Estimated by a model fitted to DFT

formula & theory & remark & W$_{sep}$ [J/m²] \\
\hline
hexagonal Tc (10$\bar{1}$0) on trigonal GaPO$_4$ (10$\bar{1}$0) & surrogate r²SCAN+rVV10 & this method failed a lab check: work of separation & 1.4 \\
cubic CoSi$_2$ (110) on cubic Laves phase PrPt$_2$ (110) & surrogate r²SCAN+rVV10 & - & 3.5 \\
orthorhombic LaCrO3(100) on orthorhombic YScO3(001) & surrogate r²SCAN+rVV10 & - & 3.4 \\
orthorhombic Pd$_3$B (001) on orthorhombic Ge$_2$ON$_2$ (100) & surrogate r²SCAN+rVV10 & this method failed a lab check: work of separation & 2.3 \\